Surrogate-model predictions for materials that may not exist (not simulated directly)

We ran ML-r2SCAN+rVV10 with HSE06 band edges on monolayer Bi2Te3 on Co(10-10) (remark: this method failed a lab check) and found that its electron barrier is -0.70 eV.
We ran ML-PBEsol on the (102) face of orthorhombic Ta₃Ru₄Zn (space group No. 47) and found that its work function is 4.35 eV.
When monoclinic FrNH₂ (space group No. 11) is calculated with ML-r2SCAN, the predicted band gap is 1.96 eV.
When 1L GaTe/VN(100) is calculated with ML-r2SCAN+rVV10 with HSE06 band edges (remark: this method failed a lab check), the electron barrier is 0.41 eV.
We ran ML-HSE06 on triclinic In₃HfF₇ (space group No. 1) and found that its predicted band gap is 2.68 eV.
When monoclinic Sr₈Sc₁₂Cr₂B₃N₂₃ (space group No. 5) is calculated with ML-r2SCAN, the formation energy is -1.55 eV/atom.
We ran ML-r2SCAN on monoclinic Ca₃Al₂In₂ (space group No. 12) and found that its shear modulus is 23.6 GPa.
When orthorhombic Sr₂Hf₃O₈ (space group No. 59) is calculated with ML-r2SCAN, the formation energy is -3.62 eV/atom.
We ran ML-r2SCAN+rVV10 with HSE06 band edges on the MgBr₂(0001)/trigonal GeO₂(10-10) interface and found that its valence offset (film less substrate) is 1.66 eV.
We ran ML-HSE06 on Fe at the Zn position (Fe_Zn) in triclinic MnHg₂ZnTe₄ (space group No. 2) (remark: further charges may be stable) and found that its transition level above valence band (0/-1) is 1.11 eV.
When amorphous As₅₀Te₄₆S₄ is calculated with ML-r2SCAN+rVV10 (remark: a learned potential made the glass), the density is 5.22 g/cm³.
We ran ML-r2SCAN on a learned potential's paths on Al migration by the interstitial mechanism in Ba2In7Al (space group P-4m2) (path: the easiest) and found that its migration barrier is 0.47 eV.
When the (01-18) face of rhombohedral Ca₂PtGa (space group No. 160) is calculated with ML-r2SCAN, the adsorption energy of CO by r2SCAN is -1.33 eV.
We ran ML-r2SCAN+rVV10 on I4/mmm K2MgH4(001) on C2/m SrBi2O4(100) (remark: this method failed a lab check) and found that its work of separation is 0.22 J/m².
When the Er₅Ga₃/BAs(001) metal-semiconductor junction is calculated with ML-r2SCAN, the interface energy is -0.61 J/m².
When P in dilute solid solution in fcc Al is calculated with ML-r2SCAN, the heat of solution from its element is 0.69 eV.
We ran ML-r2SCAN on the Rh–Zn antisite pair in tetragonal Zn₂RhO₄ (space group No. 142) (charge: 0) and found that its energy to exchange two nearby atoms is 0.87 eV.
When tetragonal Cu₃CdV₄O₁₄ (space group No. 75) is calculated with ML-r2SCAN+U (remark: without LO-TO splitting), the highest zone-center phonon is 1002 cm-1.
We ran ML-r2SCAN+rVV10 with HSE06 band edges on the SrIn₂P₂(0001)/Ta₂O₅(100) interface and found that its valence offset (film less substrate) is 4.03 eV.
We ran ML-r2SCAN+rVV10 on amorphous 64.8SnO₂–21.6SiO₂–9.7Ga₂O₃–4Al₂O₃ (mol%) (remark: a learned potential made the glass) and found that its Young's modulus is 112 GPa.
When Zr at the P position (Zr_P) in monoclinic KCrP₂O₅S₂ (space group No. 5) is calculated with ML-HSE06 (remark: further charges may be stable), the transition level above valence band (+1/0) is 1.17 eV.
We ran ML-r2SCAN+rVV10 with HSE06 band edges on MoP(10-10) on top of LaCuOSe(101), fit 2 (remark: this method failed a lab check) and found that its electron barrier is 1.90 eV.
When rhombohedral Rb₄Ce₃InS₈ (space group No. 166) is calculated with ML-r2SCAN+rVV10, the shear modulus is 22.3 GPa.
When the (10-13) surface of BiInTe (space group P-3m1) is calculated with ML-r2SCAN+rVV10, the surface energy is 0.46 J/m2.